Estimates, from a fitted model

For each compound: ML-estimated shear modulus [GPa]; ML-estimated formation enthalpy per atom [eV/atom]
La10Si4O23 is 49 -3.70
Fe0.736Gd0.184O is 53 -1.99
MnIrNi is 110 -0.19
LaSb5 is 22 -0.48
CoMg3O4 is 110 -2.65
Hf0.7857Pt0.0243Se2 is 23 -1.30
MgGa3 is 23 -0.12
Mn2Sb0.92Bi0.08 is 23 -0.10
CrRh is 110 -0.10
Fe0.96Ni0.04 is 75 0.02
Rb2CrH8Br5O4 is 7.0 -1.25
MgZnGe2P4 is 41 -0.34
Sm2Al5CdP3O19 is 60 -3.16
Eu0.92Ni4Sn7.12Sb4.88 is 42 -0.32
GdSn1.48Co0.52 is 41 -0.66
Sr9Au2O12 is 52 -2.53
Mg1.92Zn0.08Si0.49Sn0.5P0.01 is 38 -0.24
KTlO2 is 36 -1.21
Sr3Dy4Ga6O18 is 80 -3.03
In2AlTe2 is 15 -0.39
FeP2F12 is 11 -2.71
Nd2SrAl2O4.2S2.8 (I4/mmm) is 66 -3.09
Fe2.22Co1.78 (Im-3m) is 80 -0.12
Ti0.885Sc0.0056Cr0.1064O0.0018 is 41 -0.01
N2CoGa8 is 52 -0.23
Ag0.8Cu0.2GaSe2 is 19 -0.53
CuMo2F12 is 12 -2.37
Eu2S3 is 34 -2.18
La0.12Tm0.88 is 26 -0.08
Fe0.97Ni0.03 is 76 0.01
AlH9C3 is 6.0 -0.14
H3AlON is 21 -1.23